Estimated by a model fitted to DFT

We ran estimated r2SCAN+rVV10 on SnO₂ (100) with a PbBrF (001) overlayer and found that its work of interfacial separation is 0.27 J/m².
When I4/mcm Ta2B(101) on I4/mmm Sr2ZnN2(001) is calculated with estimated r2SCAN+rVV10 (remark: this method failed a lab check: work of separation), the work of interfacial separation is 2.78 J/m².
When P63/mmc NbSe2(0001) on Fd-3m Ge(111) is calculated with estimated r2SCAN+rVV10 (remark: this method failed a lab check: work of separation), the work of interfacial separation is 0.98 J/m².
We ran estimated r2SCAN+rVV10 on Sc (0001) bonded to orthorhombic perovskite-structured NaTaO₃ (001) (remark: this method failed a lab check: a work of adhesion's change between two substrates) and found that its work of separation (WoS) is 2.49 J/m².
We ran estimated r2SCAN+rVV10 on P63/mmc LiO(10-12) on Pm-3m CsHgF3(110) and found that its work of interfacial separation is 1.21 J/m².
We ran estimated r2SCAN+rVV10 on HfPdSn (110) with a ZnRh₂O₄ (100) overlayer and found that its work of interfacial separation is 3.36 J/m².
When MgAl₂Se₄ (0001) with an YGe (111) overlayer is calculated with estimated r2SCAN+rVV10 (remark: this method failed a lab check: work of separation), the work of interfacial separation is 0.41 J/m².
We ran estimated r2SCAN+rVV10 on CuAlTe₂ (110) with a CuAl (001) overlayer (remark: this method failed a lab check: work of separation) and found that its work of interfacial separation is 1.38 J/m².
When cubic GaN (100) with a V₃B₄ (001) overlayer is calculated with estimated r2SCAN+rVV10 (remark: this method failed a lab check: work of separation), the work of interfacial separation is 4.72 J/m².
We ran estimated r2SCAN+rVV10 on P42/mnm GeO2(101) on P63/mmc Na3As(0001) and found that its work of interfacial separation is 1.07 J/m².
We ran estimated r2SCAN+rVV10 on Os (0001) bonded to MnP-structured NiSi (011) (remark: this method has passed no lab check, and failed one on pairs that react) and found that its work of separation (WoS) is 4.29 J/m².
When Pt₂Te₃ (0001) with a Nb (110) overlayer is calculated with estimated r2SCAN+rVV10, the work of interfacial separation is 2.02 J/m².
We ran estimated r2SCAN+rVV10 on NiTiO₃ (0001) with a Ti₃Al (0001) overlayer (remark: this method failed a lab check: work of separation) and found that its work of interfacial separation is 3.02 J/m².
When NbGa₃ (112) with an Ag (100) overlayer is calculated with estimated r2SCAN+rVV10, the work of interfacial separation is 2.09 J/m².
We ran estimated r2SCAN+rVV10 on Pmmn Ag3Sn(021) on P-62m Pt2Ge(11-21) and found that its work of interfacial separation is 2.11 J/m².
We ran estimated r2SCAN+rVV10 on PdCoO₂ (01-12) with a LiZn (110) overlayer and found that its work of interfacial separation is 2.71 J/m².
We ran estimated r2SCAN+rVV10 on rhombohedral InSe (0001) with a LiF (100) overlayer and found that its work of interfacial separation is 0.22 J/m².
We ran estimated r2SCAN+rVV10 on PrSF (001) with an AlInP₂ (001) [zincblende (100)] overlayer and found that its work of interfacial separation is 0.93 J/m².
When UO₂F₂ (0001) with a PdAs₂ (111) overlayer is calculated with estimated r2SCAN+rVV10 (remark: this method failed a lab check: work of separation), the work of interfacial separation is 0.66 J/m².
When YPO₄ (110) with a Ti₃AlC (111) overlayer is calculated with estimated r2SCAN+rVV10 (remark: this method failed a lab check: work of separation), the work of interfacial separation is 1.91 J/m².
We ran estimated r2SCAN+rVV10 on TiO₂ (101) [P4₂/mnm] with a Nb₆C₅ (11-1) overlayer (remark: this method failed a lab check: work of separation) and found that its work of interfacial separation is 2.11 J/m².
When InOF (101) with a Ti₂C (110) overlayer is calculated with estimated r2SCAN+rVV10 (remark: this method failed a lab check: work of separation), the work of interfacial separation is 4.13 J/m².
When Im-3m W(100) on Cmcm ScGe(111) is calculated with estimated r2SCAN+rVV10, the work of interfacial separation is 3.77 J/m².
We ran estimated r2SCAN+rVV10 on Cs (110) with a NiSb (10-10) overlayer and found that its work of interfacial separation is 1.04 J/m².
When Fm-3m TiN(100) on I4/m Ba2CaWO6(001) is calculated with estimated r2SCAN+rVV10 (remark: this method failed a lab check: work of separation), the work of interfacial separation is 2.2 J/m².
When InS (010) with a NdS (100) overlayer is calculated with estimated r2SCAN+rVV10 (remark: this method failed a lab check: work of separation), the work of interfacial separation is 1.14 J/m².
We ran estimated r2SCAN+rVV10 on Ti (0001) bonded to rhombohedral perovskite-structured LaAlO₃ (10−10) (remark: this method failed a lab check: a work of adhesion's change between two substrates) and found that its work of separation (WoS) is 2.23 J/m².
We ran estimated r2SCAN+rVV10 on P6/mmm MgB2(10-10) on P6/mmm NbB2(10-11) and found that its work of interfacial separation is 3.3 J/m².
When Sr (001) bonded to Ti-terminated 211 MAX-structured Ti₂AlC (0001) is calculated with estimated r2SCAN+rVV10 (remark: this method has passed no lab check, and failed one on pairs that react), the work of separation (WoS) is 1.69 J/m².
When CaAg (010) with a Cu₂SnTe₃ (010) overlayer is calculated with estimated r2SCAN+rVV10, the work of interfacial separation is 1.49 J/m².
We ran estimated r2SCAN+rVV10 on IrF₃ (10-11) with a Mo₂N (001) overlayer (remark: this method failed a lab check: work of separation) and found that its work of interfacial separation is 3.09 J/m².
We ran estimated r2SCAN+rVV10 on HfTe₂ (0001) with a Ti₂N (111) overlayer and found that its work of interfacial separation is 1.51 J/m².